Surrogate-model predictions (not simulated directly):

BaHgGeTe4 (Ama2), Ge-on-Ba antisite defect
functional: ML-HSE06
remark: further charges may be stable
charge-state transition level (0/-) referenced to the VBM: 1.01 eV

Nb3Au(100)/InGaP2(100) [zincblende (110)]
functional: ML-r2SCAN+rVV10 with HSE06 band edges
remark: this method failed a lab check
Schottky barrier height for electrons: 0.87 eV

melt-quenched amorphous Si0.51Mg0.25Na0.24O1.39
functional: ML-r2SCAN with HSE06's shift
remark: a learned potential made the glass; this method failed a lab check
estimated band gap energy by the Tauc method: 5.72 eV

BaSr4Te5 (I4/mmm)
functional: ML-r2SCAN+rVV10
m_h*: 0.68 m0

Ni3Se2(01-12) deposited on cubic GeTe(100), lattice match 3
functional: ML-r2SCAN+rVV10
remark: this method failed a lab check
separation work: 0.82 J/m^2

Ca8Si6GeAu2 (Fmm2)
functional: ML-r2SCAN
bulk modulus: 56 GPa

Er2MgS4 (Pnma)
functional: ML-r2SCAN
high-frequency dielectric constant: 5.01

SrCaCdBi2 (Cmc2_1), evaluated at temperature T = 300 K
functional: ML-r2SCAN+rVV10
isotopically pure lattice thermal conductivity: 1.15 W m⁻¹ K⁻¹

GaNaF6 (P-1)
functional: ML-r2SCAN+rVV10
G: 15.7 GPa

ThRh3C(210) slab (Pm-3m)
functional: ML-r2SCAN+rVV10
γ_surf: 1.96 J/m^2

melt-quenched amorphous Sn0.36Si0.36Zn0.23In0.05O1.745
functional: ML-r2SCAN+rVV10
remark: a learned potential made the glass
Young modulus: 92 GPa

Hf5Ge3/GaN(0001) Schottky junction
functional: ML-r2SCAN
areal energy density of the interface: 0.60 J/m^2

ThTaAs3(001) slab (C2)
functional: ML-r2SCAN
γ_surf: 0.96 J/m^2

Li6ZnCd2Sn3 (P2/m)
functional: ML-HSE06
estimated bandgap energy: 0.00 eV

Na3Ti16InGe2O32 (P2/m)
functional: ML-r2SCAN+U and HSE06
static dielectric constant ε_0: 23.7

amorphous Ga6Si8S60Se26
functional: ML-HSE06
remark: a learned potential made the glass
estimated bandgap without tail states: 2.55 eV